Estimated by a model fitted to DFT

| Formula | Theory | Remark | Interfacial work of separation [J/m2] |
|---|---|---|---|
| rhombohedral Zr3O(0001)/orthorhombic SrCaGe(001) | ML-predicted r²SCAN+rVV10 | this method failed a lab check: work of separation | 1.72 |
| cubic Laves phase NdMg2(110)/ferroelectric orthorhombic HfO2(110) | ML-predicted r²SCAN+rVV10 | this method failed a lab check: work of separation | 1.98 |
| cubic Nb3Pt(110)/pyrochlore Lu2Sn2O7(110) | ML-predicted r²SCAN+rVV10 | this method failed a lab check: work of separation | 3.19 |
| hexagonal close-packed Os(0001)/orthorhombic MgSiN2(100) | ML-predicted r²SCAN+rVV10 | this method failed a lab check: work of separation | 2.48 |
| tetragonal Zr2Ni(211)/body-centered cubic Nb(100) | ML-predicted r²SCAN+rVV10 | - | 3.81 |
| orthorhombic Ba3P4(110)/cubic Ge(100) | ML-predicted r²SCAN+rVV10 | - | 1.18 |
| cubic ZrN(100)/inverse perovskite Ti3InN(100) | ML-predicted r²SCAN+rVV10 | - | 2.41 |
| P6/mmm HfB2(0001) on Cmc21 Cs2S3(010) | ML-predicted r²SCAN+rVV10 | this method failed a lab check: work of separation | 0.84 |
| hexagonal C(0001)/face-centered cubic Pb(100) | ML-predicted r²SCAN+rVV10 | - | 0.36 |
| monoclinic ZrTe3(001)/orthorhombic FeAl3Si2(001) | ML-predicted r²SCAN+rVV10 | - | 1 |
| L12 TmIn3(110)/hexagonal YSi2(10-11) | ML-predicted r²SCAN+rVV10 | - | 1.59 |
| Fm-3m Cu(111) on Pnnm Ti2Se(010) | ML-predicted r²SCAN+rVV10 | - | 2.66 |